Machine-learning estimates, not calculations

| Crystal | Theory | Remark | Work of separation [J/m²] |
|---|---|---|---|
| orthorhombic MgGeN2(010)/B1 MgO(100) stack | ML-estimated r2SCAN+rVV10 | - | 0.87 |
| Au(001) on LaGaO3(120) (orthorhombic perovskite structure) | ML-estimated r2SCAN+rVV10 | this method failed a lab check: a work of adhesion's change between two substrates | 0.89 |
| rhombohedral Bi(01-12)/tetragonal GeO2(100) stack | ML-estimated r2SCAN+rVV10 | this method failed a lab check: work of separation | 0.3 |
| D0a Cu3Al(100)/FeB-type TiB(001) stack | ML-estimated r2SCAN+rVV10 | - | 3.51 |
| Zr-terminated SrZrO3(010)–Ru(0001) interface | ML-estimated r2SCAN+rVV10 | this method failed a lab check: a work of adhesion's change between two substrates | 1.7 |
| hexagonal TaB2(0001)/loellingite FeAs2(001) stack | ML-estimated r2SCAN+rVV10 | this method failed a lab check: work of separation | 4.33 |
| F-43m CdSe(110) on Fd-3m ZnCr2O4(100) | ML-estimated r2SCAN+rVV10 | - | 1.06 |
| cubic Ir(100)/cubic RhSi(110) stack | ML-estimated r2SCAN+rVV10 | - | 4.77 |
| fcc Cu(110)/cubic ZnS(110) stack | ML-estimated r2SCAN+rVV10 | this method failed a lab check: work of separation | 1.29 |
| PtSi(210)–Ir(111) interface | ML-estimated r2SCAN+rVV10 | this method has passed no lab check, and failed one on pairs that react | 3.61 |
| Pm-3m CuAu3(100) on I4/mmm Hf3Te2(001) | ML-estimated r2SCAN+rVV10 | - | 1 |
| tetragonal NbP(001)/SnSe(010) [Cmcm] stack | ML-estimated r2SCAN+rVV10 | this method failed a lab check: work of separation | 2.51 |
| hexagonal NbSi2(10-10)/hexagonal Nb3S4(10-10) stack | ML-estimated r2SCAN+rVV10 | - | 2.58 |
| NbB(010)–Ni(001) interface | ML-estimated r2SCAN+rVV10 | this method has passed no lab check, and failed one on pairs that react | 4.74 |
| Fm-3m Rh(100) on Cmcm YSi(111) | ML-estimated r2SCAN+rVV10 | - | 4.19 |
| R-3m PtCoO2(01-12) on Cmc21 BaZnF4(010) | ML-estimated r2SCAN+rVV10 | this method failed a lab check: work of separation | 0.73 |
| M-GdNbO4(010)/monoclinic YNbO4(010) stack | ML-estimated r2SCAN+rVV10 | - | 1.95 |
| tetragonal FeF2(110)/orthorhombic Rb2P3(111) stack | ML-estimated r2SCAN+rVV10 | - | 0.79 |
| orthorhombic Ni2Si(101)/hexagonal Zr(0001) stack | ML-estimated r2SCAN+rVV10 | - | 4.4 |
| P4/mmm MnAl(001) on Fddd TiSi2(111) | ML-estimated r2SCAN+rVV10 | - | 3.34 |
| hexagonal Nd(0001)/tetragonal MgF2(101) stack | ML-estimated r2SCAN+rVV10 | this method failed a lab check: work of separation | 0.64 |
| tetragonal CuGaSe2(101)/antifluorite Na2O(111) stack | ML-estimated r2SCAN+rVV10 | - | 0.4 |
| C11b TaNi2(001)/SiC(110) [F-43m] stack | ML-estimated r2SCAN+rVV10 | this method failed a lab check: work of separation | 3.76 |
| fcc Cu(100)/trigonal Ge2Sb2Te5(0001) stack | ML-estimated r2SCAN+rVV10 | this method failed a lab check: work of separation | 1.18 |